Estimates, from a fitted model

For each compound: ML-estimated formation energy [eV/atom]; ML-estimated highest phonon frequency [cm⁻¹]
CuV2SiO8: -2.28 1086
gallane: 0.17 2539
CdGd2Na6Br14: -1.85 210
Al3Sr: -0.26 337
IrZr2Pr4O12: -3.32 751
Cs2KNdCl6: -2.48 268
Sn2Os: -0.01 200
SbI2: -0.23 169
Ni2CN (#225): 0.13 1024
cobalt(II) telluride: -0.20 236
Ta2MoO8: -2.63 1026
Ba4P2Se: -1.47 259
MoK12O29P8: -2.52 1189
Ir2Eu (#194): -0.57 184
CaH4SeO6: -1.48 2499
CaTb2Al2As2O12: -2.99 940